Calculated results with some random noise added

[approximate DFT-HSE06] monoclinic HfO2, Ca_Hf–Ca_Hf complex (remark: the host may rearrange around Ca_Hf–Ca_Hf(-2); the host may rearrange around Ca_Hf(0)): Eb (Ca_Hf^{-2} + Ca_Hf^{0} ⇌ (Ca_Hf–Ca_Hf)^{-2}, positive = bound) = 0.99 eV
[approximate DFT-HSE06] wurtzite ZnO (space group P63mc), S on O's site next to a vacancy of O: Eb (S_O^{0} + V_O^{+2} ⇌ (S_O–V_O)^{+2}, positive = bound) = 0.22 eV
[approximate DFT-HSE06] wurtzite GaN (space group P63mc), Sn on Ga's site next to interstitial H: Eb (Sn_Ga^{+1} + H_i^{-1} ⇌ (Sn_Ga–H_i)^{0}, positive = bound) = 1.13 eV
[approximate DFT-HSE06] β-Si3N4 (space group P6_3/m), Hf_Si–O_N complex (remark: some electrons of Hf_Si(-2) may be the host's own; the host may rearrange around O_N(-1)): Eb (Hf_Si^{-2} + O_N^{-1} ⇌ (Hf_Si–O_N)^{-3}, positive = bound) = 2.02 eV
[approximate DFT-HSE06] zinc-blende InP, Se_P–V_P complex (remark: the host may rearrange around Se_P–v_P(0)): Eb (neutral defects, positive = bound) = 0.79 eV
[approximate DFT-HSE06] ZnGaInO4 (space group P2/m), Li_Zn–V_O complex, an ordered alloy: Eb (neutral defects, positive = bound) = 2.66 eV
[approximate DFT-HSE06] tetragonal TiSrO3, Na_Sr–Na_Sr complex (remark: sensitive to the host's soft mode; the perfect host can distort, which the reference lacks): Eb (EF at the CBM, positive = bound) = -0.31 eV
[approximate DFT-HSE06] c-In2O3, Zn_In–Zr_In complex: Eb (Zn_In^{0} + Zr_In^{+1} ⇌ (Zn_In–Zr_In)^{+1}, positive = bound) = 0.24 eV
[approximate DFT-HSE06] alpha-quartz GeO2, P_Ge–H_i complex (remark: the host may rearrange around P_Ge–H_i(0); the host may rearrange around P_Ge(-1); the host may rearrange around H_i(-1)): Eb (EF at the CBM, positive = bound) = 0.45 eV
[approximate DFT-HSE06] monoclinic ZrO2 (space group P2_1/c), Ca_Zr–Y_Zr complex (remark: the host may rearrange around Ca_Zr–Y_Zr(0); the host may rearrange around Ca_Zr(0); the host may rearrange around Y_Zr(+1)): Eb (Fermi level at the host's own trapped hole's level, positive = bound) = 0.68 eV
[approximate DFT-HSE06] wurtzite AlN, C_N–V_N complex: Eb (C_N^{-1} + V_N^{+1} ⇌ (C_N–V_N)^{0}, positive = bound) = 0.61 eV
[approximate DFT-HSE06] cubic Y2O3 (space group Ia-3), Al_Y–Zr_Y complex: Eb (Al_Y^{-1} + Zr_Y^{0} ⇌ (Al_Y–Zr_Y)^{-1}, positive = bound) = 0.36 eV
[approximate DFT-HSE06] HfZrO4 (space group Pc), La on Zr's site next to Y on Zr's site, an ordered alloy: Eb (neutral defects, positive = bound) = 0.57 eV
[approximate DFT-HSE06] cubic BAs (space group F-43m), As_B–C_As complex (remark: As_B–C_As(+1) can rearrange into a lower defect; As_B–C_As can rearrange into a lower defect): Eb (As_B^{+2} + C_As^{-1} ⇌ (As_B–C_As)^{+1}, positive = bound) = 1.26 eV
[approximate DFT-HSE06] 4H-SiC, C_Si–Ti_Si complex: Eb (C_Si^{0} + Ti_Si^{-1} ⇌ (C_Si–Ti_Si)^{-1}, positive = bound) = -0.3 eV
[approximate DFT-HSE06] beta-Ga2O3 (space group C2/m), N on O's site next to Si on Ga's site: Eb (N_O^{-1} + Si_Ga^{+1} ⇌ (N_O–Si_Ga)^{0}, positive = bound) = 0.32 eV
[approximate DFT-HSE06] theta-Al2O3 (space group C2/m), Ga on Al's site next to N on O's site: Eb (EF at the VBM, positive = bound) = -1.15 eV
[approximate DFT-HSE06] diamond cubic Si, As_Si–Te_Si complex: Eb (neutral defects, positive = bound) = 0.7 eV
[approximate DFT-HSE06] quartz (SiO2) (space group P3_221), S_O–S_O complex: Eb (S_O^{+1} + S_O^{+1} ⇌ (S_O–S_O)^{+2}, positive = bound) = 0.89 eV
[approximate DFT-HSE06] sphalerite-type CdTe, P_Te–V_Cd complex (remark: P_Te–v_Cd can rearrange into a lower defect): Eb (EF at the CBM, positive = bound) = -0.79 eV
[approximate DFT-HSE06] hafnon (HfSiO4), F_O–V_Si complex (remark: the host may rearrange around F_O–v_Si(0); F_O–v_Si can rearrange into a lower defect; v_Si(0) can rearrange into a lower defect; v_Si can rearrange into a lower defect): Eb (neutral defects, positive = bound) = 6.87 eV
[approximate DFT-HSE06] hexagonal La2O3 (space group P-3m1), Si_La–Sr_La complex: Eb (neutral defects, positive = bound) = 4.56 eV
[approximate DFT-HSE06] CuAu-I ordered In0.5Ga0.5As, Sn_In–V_As complex, an ordered alloy: Eb (Sn_In^{+1} + V_As^{+1} + 2 e⁻ ⇌ (Sn_In–V_As)^{0}, positive = bound) = -0.04 eV
[approximate DFT-HSE06] MgO (space group Fm-3m), Ti on Mg's site next to interstitial H: Eb (Ti_Mg^{+2} + H_i^{+1} ⇌ (Ti_Mg–H_i)^{+3}, positive = bound) = -1.37 eV
[approximate DFT-HSE06] molybdenite (MoS2) (space group P6_3/mmc), F_S–N_S complex: Eb (EF at the CBM, positive = bound) = 0.02 eV
[approximate DFT-HSE06] tetragonal rutile SnO2, F_O–Ga_Sn complex: Eb (EF at midgap, positive = bound) = 0.55 eV
[approximate DFT-HSE06] anatase TiO2 (space group I41/amd), Nb on Ti's site next to Y on Ti's site: Eb (EF at midgap, positive = bound) = -0.04 eV
[approximate DFT-HSE06] C (space group Fd-3m), B_C–N_C complex: Eb (B_C^{-1} + N_C^{+1} ⇌ (B_C–N_C)^{0}, positive = bound) = 2.7 eV
[approximate DFT-HSE06] zinc-blende Si0.5Ge0.5, Sb_Si–V_Si complex, an ordered alloy (remark: Sb_Si–v_Si(0) can rearrange into a lower defect; Sb_Si–v_Si can rearrange into a lower defect): Eb (Sb_Si^{+1} + V_Si^{-1} ⇌ (Sb_Si–V_Si)^{0}, positive = bound) = 0.62 eV
[approximate DFT-HSE06] ZB GaAs, O_As–Se_As complex (remark: the host may rearrange around O_As–Se_As(0)): Eb (neutral defects, positive = bound) = 1.18 eV